Machine-learning estimates, not calculations

ML-predicted HSE06 gives the Al_Zn-N_i pair in wurtzite ZnO (P63mc) a binding energy (positive if they attract) (Al_Zn(+1) + N_i(+1) → Al_Zn–N_i(+2)) of -0.53 eV.
ML-HSE06 predicts that the 1NN complex of an interstitial K atom with the F_O substitutional defect in alpha-quartz SiO2 (P3221) has a E_B (neutral) of 4.34 eV.
ML-estimated HSE06 gives As on N's site next to interstitial F in wurtzite GaN (P63mc) a binding energy (positive if they attract) (As_N(0) + F_i(-1) → As_N–F_i(-1)) of 0.16 eV.
ML-predicted HSE06 gives a Li_i interstitial beside P replacing a C atom in diamond a binding energy of the pair in charge state 0 of 2.61 eV.